These calculated values have been blurred a little, so none is exact

Within approximate HSE06, the Mg-W pair (Mg_Hf–W_Hf) in monoclinic HfO2 is found to have a transition level above valence band (-2/-3) of 5.57 eV.
The C-Sn pair (C_O–Sn_Ga) in beta-Ga2O3 was studied in approximate HSE06 (remark: C_O–Sn_Ga(+5) may not be converged), where its transition level above valence band (+5/+1) equals 2.28 eV.
The La-Nb pair (La_Zr–Nb_Zr) in monoclinic ZrO2 [P2_1/c] was studied in approximate HSE06, where its transition level above valence band (+1/0) equals 0.32 eV.